{"compound": "Fe(110) coating on antifluorite-type Na2O(110)", "method": "ML-r2SCAN+rVV10 with HSE06 band edges", "electron injection barrier [eV]": 0.28}
{"compound": "Al3Sc(111) on SiC(110) (zinc blende structure)", "method": "ML-r2SCAN+rVV10 with HSE06 band edges", "electron injection barrier [eV]": 0.53}
{"compound": "NiAl(110) coating on wurtzite-type ZnO(10−10)", "method": "ML-r2SCAN+rVV10 with HSE06 band edges", "electron injection barrier [eV]": -0.05}
{"compound": "Sb(0001) on ZnO(10−10) (wurtzite structure)", "method": "ML-r2SCAN+rVV10 with HSE06 band edges", "electron injection barrier [eV]": 0.42}
{"compound": "Cd(0001) coating on olivine-type Mg2SiO4(100)", "method": "ML-r2SCAN+rVV10 with HSE06 band edges", "electron injection barrier [eV]": 3.17}
{"compound": "RuAl(110) coating on rutile-type MgF2(110)", "method": "ML-r2SCAN+rVV10 with HSE06 band edges", "electron injection barrier [eV]": 2.86}
{"compound": "Nb(110) coating on β-NaFeO2-type LiGaO2(100)", "method": "ML-r2SCAN+rVV10 with HSE06 band edges", "electron injection barrier [eV]": 0.94}
{"compound": "Fe(110) on C(111) (diamond structure)", "method": "ML-r2SCAN+rVV10 with HSE06 band edges", "electron injection barrier [eV]": 3.90}
{"compound": "Fe(110) coating on rock salt-type MgO(110)", "method": "ML-r2SCAN+rVV10 with HSE06 band edges", "electron injection barrier [eV]": 2.78}
{"compound": "Cd(0001) coating on orthorhombic perovskite-type LaScO3(001)", "method": "ML-r2SCAN+rVV10 with HSE06 band edges", "electron injection barrier [eV]": 2.39}
{"compound": "K(110) coating on bismite-type Bi2O3(−101)", "method": "ML-r2SCAN+rVV10 with HSE06 band edges", "electron injection barrier [eV]": 0.53}
{"compound": "Ta(110) coating on ilmenite-type MgTiO3(0001)", "method": "ML-r2SCAN+rVV10 with HSE06 band edges", "electron injection barrier [eV]": 0.44}